# Learned estimates of DFT results (not simulated directly)

## GaSb0.25As0.75/In0.6875Al0.125Ga0.1875As heterojunction on a (001) ZnSe substrate
ML-HSE06 with spin–orbit coupling results
remark: this method failed a lab check
band offset VBM(GaAs0.75Sb0.25) − VBM(In0.6875Al0.125Ga0.1875As): 0.21 eV

## Ga0.875Al0.125As/Al0.6875In0.3125As heterojunction on a (110) GaAs substrate
ML-HSE06 with spin–orbit coupling results
remark: this method failed a lab check
band offset VBM(Al0.125Ga0.875As) − VBM(In0.3125Al0.6875As): 0.13 eV

## Ga0.75Al0.25As/Ga0.5625Al0.4375As heterojunction on a (001) InP substrate
ML-HSE06 with spin–orbit coupling results
remark: this method failed a lab check
band offset VBM(Al0.25Ga0.75As) − VBM(Al0.4375Ga0.5625As): 0.11 eV

## Al0.3125In0.6875As/InP heterojunction on a (001) InP0.9375Sb0.0625 substrate
ML-HSE06 with spin–orbit coupling results
remark: this method failed a lab check
band offset VBM(In0.6875Al0.3125As) − VBM(InP): 0.29 eV

## Al0.125Ga0.875As0.75Sb0.25/GaP on InP(001)
ML-HSE06 with spin–orbit coupling results
remark: this method failed a lab check
band offset VBM(Al0.125Ga0.875As0.75Sb0.25) − VBM(GaP): 0.28 eV

## Al0.3125Ga0.6875As0.625P0.375/Ge heterojunction on a (110) GaAs substrate
ML-HSE06 with spin–orbit coupling results
remark: this method failed a lab check
band offset VBM(Al0.3125Ga0.6875As0.625P0.375) − VBM(Ge): -0.92 eV

## In0.8125Ga0.1875As0.1875P0.8125/In0.5Ga0.5As0.5Sb0.5 heterojunction on a (001) In0.25Al0.75Sb substrate
ML-HSE06 with spin–orbit coupling results
remark: this method failed a lab check
band offset VBM(In0.8125Ga0.1875As0.1875P0.8125) − VBM(In0.5Ga0.5As0.5Sb0.5): -0.37 eV

## Ga0.8125In0.1875As/Al0.8125In0.1875P heterojunction on a (110) GaAs substrate
ML-HSE06 with spin–orbit coupling results
remark: this method failed a lab check
band offset VBM(In0.1875Ga0.8125As) − VBM(In0.1875Al0.8125P): 0.96 eV

## In0.3125Ga0.6875As0.75Sb0.25/Al0.8125In0.1875As heterojunction on a (001) InAs substrate
ML-HSE06 with spin–orbit coupling results
remark: this method failed a lab check
band offset VBM(In0.3125Ga0.6875As0.75Sb0.25) − VBM(In0.1875Al0.8125As): 0.51 eV

## AlSb0.625As0.375/Ga0.75In0.25Sb heterojunction on a (001) In0.1875Al0.8125As0.5Sb0.5 substrate
ML-HSE06 with spin–orbit coupling results
remark: this method failed a lab check
band offset VBM(AlAs0.375Sb0.625) − VBM(In0.25Ga0.75Sb): -0.85 eV

## AlN/Ga0.5625Al0.4375As heterojunction on a (110) ZnSe substrate
ML-HSE06 with spin–orbit coupling results
remark: this method failed a lab check
band offset VBM(AlN) − VBM(Al0.4375Ga0.5625As): -1.49 eV

## Ge0.40625Si0.59375/Ge0.5Si0.5 heterojunction on a (110) Ge substrate
ML-HSE06 with spin–orbit coupling results
remark: this method failed a lab check
band offset VBM(Si0.59375Ge0.40625) − VBM(Si0.5Ge0.5): -0.04 eV

## CdS/AlP0.1875As0.8125 heterojunction on a (110) Al0.625Ga0.375P substrate
ML-HSE06 with spin–orbit coupling results
remark: this method failed a lab check
band offset VBM(CdS) − VBM(AlAs0.8125P0.1875): -0.86 eV

## In0.375Al0.625As0.5625Sb0.4375/GaAs0.1875Sb0.8125 on InP(001)
ML-HSE06 with spin–orbit coupling results
remark: this method failed a lab check
band offset VBM(In0.375Al0.625As0.5625Sb0.4375) − VBM(GaAs0.1875Sb0.8125): -0.51 eV

## AlSb/Al0.5625Ga0.4375As0.4375Sb0.5625 heterojunction on a (001) InP substrate
ML-HSE06 with spin–orbit coupling results
remark: this method failed a lab check
band offset VBM(AlSb) − VBM(Al0.5625Ga0.4375As0.4375Sb0.5625): 0.22 eV

## Al0.1875Ga0.8125As0.875P0.125/Al0.3125Ga0.6875As0.25P0.75 heterojunction on a (110) Ge substrate
ML-HSE06 with spin–orbit coupling results
remark: this method failed a lab check
band offset VBM(Al0.1875Ga0.8125As0.875P0.125) − VBM(Al0.3125Ga0.6875As0.25P0.75): 0.27 eV

## Ga0.4375In0.5625P/In0.125Ga0.875As0.875Sb0.125 heterojunction on a (001) InP substrate
ML-HSE06 with spin–orbit coupling results
remark: this method failed a lab check
band offset VBM(In0.5625Ga0.4375P) − VBM(In0.125Ga0.875As0.875Sb0.125): -0.48 eV

## Ga0.875Al0.125Sb/Al0.3125In0.6875As heterojunction on a (001) GaSb substrate
ML-HSE06 with spin–orbit coupling results
remark: this method failed a lab check
band offset VBM(Al0.125Ga0.875Sb) − VBM(In0.6875Al0.3125As): 0.58 eV

## In0.9375Ga0.0625As0.8125Sb0.1875/Ga0.125Al0.875Sb heterojunction on a (001) GaSb substrate
ML-HSE06 with spin–orbit coupling results
remark: this method failed a lab check
band offset VBM(In0.9375Ga0.0625As0.8125Sb0.1875) − VBM(Al0.875Ga0.125Sb): -0.06 eV

## Al0.375Ga0.625As0.4375P0.5625/In0.125Al0.875As on GaAs(001)
ML-HSE06 with spin–orbit coupling results
remark: this method failed a lab check
band offset VBM(Al0.375Ga0.625As0.4375P0.5625) − VBM(In0.125Al0.875As): 0.05 eV

## Cd0.5Zn0.5Te/Ga0.3125Al0.6875Sb heterojunction on a (001) Zn0.125Cd0.875Se substrate
ML-HSE06 with spin–orbit coupling results
remark: this method failed a lab check
band offset VBM(Zn0.5Cd0.5Te) − VBM(Al0.6875Ga0.3125Sb): -0.42 eV

## Ge0.03125Si0.96875/GaSb heterojunction on a (001) In0.6875Al0.3125As substrate
ML-HSE06 with spin–orbit coupling results
remark: this method failed a lab check
band offset VBM(Si0.96875Ge0.03125) − VBM(GaSb): -0.52 eV

## Al0.875In0.125N/Zn0.75Cd0.25O heterojunction on a (0001) ZnO substrate
ML-HSE06 with spin–orbit coupling results
remark: this method failed a lab check
band offset VBM(In0.125Al0.875N) − VBM(Cd0.25Zn0.75O): -0.53 eV

## Ga0.1875In0.8125As/Al0.625In0.375As heterojunction on a (001) InAs substrate
ML-HSE06 with spin–orbit coupling results
remark: this method failed a lab check
band offset VBM(In0.8125Ga0.1875As) − VBM(In0.375Al0.625As): 0.15 eV